Values estimated by a neural network (not first-principles results)

According to ML-r2SCAN+rVV10, amorphous Si45Mo31Li24 oxide (remark: a learned potential made the glass) has a Young's modulus of 52.0 GPa.
At the ML-r2SCAN+rVV10 level, amorphous indium-silicon-tellurium (35 at.% In, 29 at.% Si and 36 at.% Te) (remark: a learned potential made the glass) shows a Young's modulus of 37.5 GPa.
According to ML-r2SCAN+rVV10, amorphous As25Ge11Se64 (remark: a learned potential made the glass) has a Young's modulus of 14.2 GPa.
According to ML-r2SCAN+rVV10, amorphous Ti54Nb46 oxide (remark: a learned potential made the glass) has a Young's modulus of 94 GPa.